Estimates, from a fitted model

# ML-estimated static dielectric constant
NdZrTaO6 [Pnma] | 34.1
Na2Ni2BiF9 | 9.0
Gd0.15La4.85Cu6.33S7O4 | 19.7
Fe3V2O8 | 19.5
TlBr3 | 12.1
RuMn2O6 | 24.1
Sr2CdGe2O7 [P-421m, No. 113] | 9.5
Pr6Si4TeO16 | 13.6
EuTbO3 | 19.6
Ba2NdVO6 | 21.1
Ce0.018YbCa2Ta0.98Ru0.02O6.04 | 26.0
Pd0.25Zr0.25Hf0.23Ru0.02Sn0.25O2 | 18.9
MgP2O6 | 5.6
LiGeSbO5 | 10.0
Na2FeH4ClO4 | 7.1
ScI3 | 7.4